Rough figures, taken from calculations and perturbed at random

{"formula": "SrTiO3", "sg": "I4/mcm", "case": "Ni migration by the interstitial mechanism, tetragonal, charge +2", "xc": "approximate r²SCAN", "remark": "At the highest saddle the closed shell isn't the lowest electronic state; If the spin changes on the way, to 2 unpaired electrons, the barrier in r2SCAN could be as low as 1.77 eV; If the spin changes on the way, to 2 unpaired electrons, the barrier in HSE06 could be as low as 1.78 eV", "migration energy (E_m) for three-dimensional transport [eV]": 2.57}
{"formula": "wurtzite AlN", "case": "beryllium dopant on an aluminum site paired with a lithium dopant on an aluminum site (Be_Al–Li_Al)", "xc": "approximate HSE06", "binding energy for Be_Al[-1] + Li_Al[0] → (Be_Al-Li_Al)[-1] (positive = bound) [eV]": 0.81}
{"formula": "HfSiO4", "sg": "I41/amd", "case": "vacancy of Si next to interstitial H", "xc": "approximate HSE06", "remark": "the host may rearrange around v_Si–H_i(0)", "transition level (0/-3) above E_v [eV]": 2.75}
{"formula": "SiC", "sg": "F-43m", "case": "Cl_i migration, 3C, 1- charge state", "xc": "approximate HSE06", "remark": "At the lowest form or the saddle a carrier is only weakly bound, and spreads over much of the supercell", "migration energy (E_m) for three-dimensional transport [eV]": 1.39}
{"formula": "ordered Hf0.5Zr0.5O2", "sg": "Pc", "case": "yttrium dopant on a hafnium site paired with an yttrium dopant on a hafnium site (Y_Hf–Y_Hf), ordered mixed crystal", "xc": "approximate HSE06", "remark": "the host may rearrange around Y_Hf–Y_Hf(+2); the host may rearrange around Y_Hf–Y_Hf(+1)", "double donor level (+2/+1) above E_v [eV]": 0.57}
{"formula": "wurtzite GaN", "case": "magnesium dopant on a gallium site paired with the gallium vacancy (Mg_Ga–V_Ga)", "xc": "approximate HSE06", "remark": "Mg_Ga–v_Ga(-4) may not be converged; Mg_Ga–v_Ga can rearrange into a lower defect", "transition level (-3/-4) above E_v [eV]": 3.47}
{"formula": "bixbyite In2O3", "sg": "Ia-3", "case": "fluorine dopant on an oxygen site paired with a fluorine dopant on an oxygen site (F_O–F_O)", "xc": "approximate HSE06", "binding energy for neutral defects (positive = bound) [eV]": -0.39}
{"formula": "cubic Sc2O3", "sg": "Ia-3", "case": "nitrogen dopant on an oxygen site paired with the scandium vacancy (N_O–V_Sc)", "xc": "approximate HSE06", "transition level (0/-3) above E_v [eV]": 3.2}
{"formula": "cuprite (Cu2O)", "case": "copper–oxygen divacancy (V_Cu–V_O)", "xc": "approximate HSE06", "acceptor level (0/-1) above E_v [eV]": 0.28}
{"formula": "zinc blende GaSb", "case": "gallium on the antimony site paired with the antimony vacancy (Ga_Sb–V_Sb)", "xc": "approximate HSE06", "remark": "Ga_Sb–v_Sb(0) may not be converged; Ga_Sb–v_Sb can rearrange into a lower defect; Ga_Sb(0) may not be converged; v_Sb can rearrange into a lower defect", "binding energy for p-type limit, E_F = E_v (positive = bound) [eV]": 0.26}
{"formula": "C", "sg": "Fd-3m", "case": "B on C's site next to B on C's site", "xc": "approximate HSE06", "binding energy for p-type limit, E_F = E_v (positive = bound) [eV]": 1.4}
{"formula": "quartz (SiO2)", "sg": "P3221", "case": "boron dopant on a silicon site paired with a hydrogen interstitial (B_Si–H_i)", "xc": "approximate HSE06", "donor level (+1/0) above E_v [eV]": 0.73}
{"formula": "anatase TiO2", "case": "yttrium dopant on a titanium site paired with an yttrium dopant on a titanium site (Y_Ti–Y_Ti)", "xc": "approximate HSE06", "remark": "the host may rearrange around Y_Ti–Y_Ti(+1); the host may rearrange around Y_Ti(+1)", "binding energy for Y_Ti[0] + Y_Ti[+1] → (Y_Ti-Y_Ti)[+1] (positive = bound) [eV]": -0.1}
{"formula": "indium gallium zinc oxide (InGaZnO4)", "sg": "P2/m", "case": "aluminum dopant on a zinc site paired with the zinc vacancy (Al_Zn–V_Zn), ordered mixed crystal", "xc": "approximate HSE06", "remark": "the host may rearrange around v_Zn(0)", "binding energy for neutral defects (positive = bound) [eV]": 2.52}
{"formula": "h-BN", "sg": "P63/mmc", "case": "carbon dopant on a boron site paired with a silicon dopant on a boron site (C_B–Si_B)", "xc": "approximate HSE06", "binding energy for neutral defects (positive = bound) [eV]": 0.71}
{"formula": "2H-MoS2", "case": "rhenium dopant on a molybdenum site paired with a selenium dopant on a sulfur site (Re_Mo–Se_S)", "xc": "approximate HSE06", "acceptor level (0/-1) above E_v [eV]": 1.08}